Approximate values: calculated results with some random noise added.

For N in place of As or P at the interface of In0.5Ga0.5P on GaAs(001) (1.56×10¹⁴ per cm²), the shift of the VBO and CBO (In$_{0.5}$Ga$_{0.5}$P − GaAs) expected from approximate HSE06 is 0.02 eV.
If you need the band offset shift (Si$_{0.5}$Ge$_{0.5}$ − Si) for the oxygen interstitial defect at the interface formed by Si$_{0.5}$Ge$_{0.5}$ on the (001) face of silicon (1.69×10¹⁴ per cm²) (remark: the alloy is an ordered stand-in), approximate HSE06 gives about 0.09 eV.
Note on interfacial Sc occupying Ga or In lattice sites in the In$_{0.25}$Ga$_{0.75}$As/GaAs(001) heterostructure (1.56×10¹⁴ per cm²): shift of the VBO and CBO (In$_{0.25}$Ga$_{0.75}$As − GaAs) with approximate r2SCAN is about 0.00 eV.
The value we adopt for the approximate r2SCAN shift of the VBO and CBO (In$_{0.5}$Al$_{0.5}$As − In$_{0.5}$Ga$_{0.5}$As) of substitutional Sc on the Al, Ga or In site at the In$_{0.5}$Al$_{0.5}$As/In$_{0.5}$Ga$_{0.5}$As(001) heterointerface (1.44×10¹⁴ per cm²) is 0.03 eV.
In the case of N incorporated on the Sb sublattice at the InAs-on-GaSb(001) interface (1.33×10¹⁴ per cm²), the shift of the VBO and CBO (InAs − GaSb) from approximate r2SCAN is 0.1 eV.
According to approximate r2SCAN, the shift of the VBO and CBO (In$_{0.5}$Ga$_{0.5}$As − InP) for Bi in place of As or P at the interface of In0.5Ga0.5As on InP(001) (1.43×10¹⁴ per cm²) equals about 0.0 eV.
Method: approximate r2SCAN; property: shift of the VBO and CBO (In$_{0.5}$Al$_{0.5}$As − In$_{0.5}$Ga$_{0.5}$As); structure: Sb incorporated on the As sublattice at the In$_{0.5}$Al$_{0.5}$As-on-In$_{0.5}$Ga$_{0.5}$As(001) interface (0.72×10¹⁴ per cm²); value: -0.01 eV.
What does approximate r2SCAN give for the shift of the VBO and CBO (In$_{0.25}$Ga$_{0.75}$As − GaAs) of Bi incorporated on the As sublattice at the In$_{0.25}$Ga$_{0.75}$As-on-GaAs(001) interface (1.56×10¹⁴ per cm²)? 0.0 eV.
At the approximate r2SCAN level, the band offset shift (Si$_{0.5}$Ge$_{0.5}$ − Ge) for C in place of Ge or Si at the interface of Si0.5Ge0.5 on Ge(001) (0.78×10¹⁴ per cm²) (remark: the alloy is an ordered stand-in) is 0.0 eV.
For the Si/Si$_{0.75}$Ge$_{0.25}$(001) heterostructure with N replacing an interfacial Ge or Si atom (0.83×10¹⁴ per cm²) (remark: another sort of site lies lower; the alloy is an ordered stand-in; a nearly equal site gives another shift), approximate r2SCAN gives the shift of ΔE$_v$ and ΔE$_c$ (Si − Si$_{0.75}$Ge$_{0.25}$) as -0.03 eV.
Property: band offset shift (GaAs − Ge); system: C substituting for Ge at the interface between GaAs and the Ge(110) substrate (0.73×10¹⁴ per cm²); approximate r2SCAN value: 0.02 eV.
